These calculated values have been blurred a little, so none is exact

[approximate r²SCAN] rhombohedral LaAlO3 (R-3c, No. 167), Br interstitial migration, q = +1: three-dimensional migration energy = 1.71 eV
[approximate HSE] ordered Hf0.5Zr0.5O2 (Pc, No. 7), Zr-site Al neighboring Zr-site Al, ordered alloy structure: pair binding energy (Al_{Zr} (q = -1) + Al_{Zr} (q = -1) ⇌ (Al_{Zr}–Al_{Zr}) (q = -2), energy released on pairing) = -0.27 eV
[approximate HSE] polar orthorhombic HfO2 (Pca21, No. 29), Zr interstitial migration, q = +2, unpaired electrons: 2 (remark: The search reached its limit of time before it had tried every likely hop, so a lower path is likelier than usual; r2SCAN's barrier changed by +0.51 eV from the smaller supercell to the larger, so it may not be converged in the cell's size; If the spin changes on the way, to 0 unpaired electrons, the barrier in r2SCAN could be as low as 2.00 eV; If the spin changes on the way, to 0 unpaired electrons, the barrier in HSE06 could be as low as 2.05 eV): (0 1 0) in-plane migration barrier = 2.89 eV
[approximate HSE] alpha-quartz SiO2 (P3221), N on O's site next to a vacancy of O (remark: N_O–v_O(+2) has rearranged away from the named sites; N_O–v_O(+1) has rearranged away from the named sites): (+2/+1) defect level above the top of the valence band = 0.35 eV